Rough figures, taken from calculations and perturbed at random

| crystal | space group | system | theory | remark | result |
|---|---|---|---|---|---|
| diamond cubic Si | Fd-3m | Au on Si's site | approximate HSE06 | - | (0/−1) level's depth below the conduction band minimum 0.42 eV |
| HfSiO4 | I41/amd | phosphorus–fluorine complex (P_Si–F_O) | approximate HSE06 | some electrons of F_O–P_Si(-6) may be the host's own; F_O–P_Si(-6) may not be converged; the host may rearrange around F_O–P_Si(-6) | (−4/−6) level relative to the valence band maximum 7.47 eV |
| monoclinic HfO2 | P21/c | vacancy of Hf next to a vacancy of O | approximate HSE06 | v_Hf(-4) may not be converged | association energy for Vac_Hf′′′′ + Vac_O^{•} -> (Vac_Hf-Vac_O)′′′ (positive = bound) 1.65 eV |
| sapphire (Al2O3) | - | zinc–chlorine complex (Zn_Al–Cl_O) | approximate HSE06 | - | association energy for Cl_O^{•} + Zn_Al′ -> (Cl_O-Zn_Al)^{×} (positive = bound) 1.04 eV |
| hexagonal La2O3 | - | vacancy–germanium complex (Vac_La–Ge_La) | approximate HSE06 | the host may rearrange around Ge_La–v_La(-4); Ge_La–v_La(-4) may not be converged; Ge_La–v_La can rearrange into a lower defect | (−2/−4) level's depth below the conduction band minimum 0.64 eV |
| MgO | Fm-3m | Al on Mg's site next to N on O's site | approximate HSE06 | - | (+2/+1) level relative to the valence band maximum 0.06 eV |
| 2H-MoS2 | P63/mmc | vacancy–titanium complex (Vac_Mo–Ti_Mo) | approximate HSE06 | - | association energy for neutral defects (positive = bound) 0.84 eV |
| bulk 2H-WSe2 | - | zinc interstitial migration, q = +2 | approximate r²SCAN | - | E_m in the (0 0 1) plane 0.71 eV |
| bcc Mo | - | vacancy-assisted diffusion of substitutional aluminum on molybdenum sites | approximate r²SCAN | - | ΔE_m for 3D migration 1.61 eV |
| zinc-blende GaP | - | ruthenium interstitial migration, q = +2 | approximate HSE06 | At the highest saddle the closed shell isn't the lowest electronic state; If the spin changes on the way, to 2 unpaired electrons, the barrier in r2SCAN in the smaller cell could be as low as 1.57 eV | ΔE_m for 3D migration 1.95 eV |
| w-AlN | - | lithium–gallium complex (Li_Al–Ga_Al) | approximate HSE06 | - | association energy for Ga_Al^{×} + Li_Al′′ -> (Ga_Al-Li_Al)′′ (positive = bound) 0.05 eV |
| rhombohedral LaAlO3 | - | hydrogen–hydrogen complex (H_i–H_i) | approximate HSE06 | - | association energy for Fermi level in the middle of the gap (positive = bound) 0.17 eV |
| tetragonal ZrO2 | - | boron interstitial migration, q = +3 | approximate r²SCAN | With this defect the whole of the smaller supercell can distort from the tetragonal structure, and fall in r2SCAN by 0.2 eV | E_m in the (0 0 1) plane 1.64 eV |
| zinc-blende GaAs | - | sulfur interstitial migration, q = 0 | approximate r²SCAN | - | ΔE_m for 3D migration 1.36 eV |
| HfZrO4 | Pc | magnesium–carbon complex (Mg_Hf–C_O), ordered alloy structure | approximate HSE06 | - | (+2/−1) level's depth below the conduction band minimum 2.3 eV |
| diamond-cubic Ge | Fd-3m | C on Ge's site next to P on Ge's site | approximate HSE06 | - | association energy for Fermi level in the middle of the gap (positive = bound) -0.81 eV |